Estimated by a model fitted to DFT

We ran ML-HSE06 on Si at a site normally held by As directly beside the Ta_B substitutional defect in zinc-blende BAs and found that its binding energy at E_F = mid-gap is 1.01 eV. We ran ML-estimated HSE06 on W on Hf's site next to interstitial Be in HfZrO4 (space group Pc) (an ordered alloy) and found that its binding energy (positive if they attract) (W_Hf(-2) + Be_i(0) → W_Hf–Be_i(-2)) is 1.28 eV. When the Al_Mg-Ge_Mg complex in rock-salt MgO is calculated with surrogate HSE06, the binding energy (positive if they attract) (Al_Mg(+1) + Ge_Mg(+2) → Al_Mg–Ge_Mg(+3)) is -0.66 eV. When a N_i interstitial beside arsenic substituting for carbon in 4H-SiC is calculated with ML-estimated HSE06, the energy released by the reaction As_C(+1) + N_i(+1) → As_C–N_i(+2) is -0.65 eV. When Pt on the C sublattice and O substituting for C side by side in cubic diamond (C) is calculated with ML-predicted HSE06, the energy gain upon O_C(+1) + Pt_C(+1) → O_C–Pt_C(+2) is 2.83 eV. When the Ag_Ga-Mn_Ga complex in wurtzite GaN (space group P63mc) is calculated with ML-estimated HSE06, the fixed-charge binding energy (q = +1) is 0.9 eV. We ran surrogate HSE06 on interstitial Cu next to an extra H atom between lattice sites in monoclinic ZrO2 and found that its binding energy evaluated at the host's own trapped hole's level is -0.55 eV. When a complex of substitutional Lu on the Hf sublattice and Si replacing a Hf atom in polar orthorhombic HfO2 is calculated with ML-predicted HSE06, the binding energy (positive if they attract) (Lu_Hf(-1) + Si_Hf(-1) → Lu_Hf–Si_Hf(-2)) is 0.06 eV. We ran surrogate HSE06 on the Cd_Zn-Ge_Ga complex in InGaZnO4 (space group P2/m) (an ordered alloy) and found that its stabilization energy of the pair in Cd_Zn(0) + Ge_Ga(+1) → Cd_Zn–Ge_Ga(+1) is 0.06 eV. We ran ML-predicted HSE06 on one Mo atom in place of a host Zn atom as a nearest neighbour of Be at an interstitial site in wurtzite ZnO and found that its binding energy evaluated at the valence band's top is -2.39 eV. We ran estimated HSE06 on substitutional fluorine on the germanium sublattice beside a bismuth atom occupying a germanium site in germanium and found that its binding energy (Fermi level at the conduction band's bottom) is 1.58 eV. When substitutional B on the Si sublattice paired with a Li interstitial in silicon is calculated with estimated HSE06, the neutral complex dissociation energy is 1.48 eV.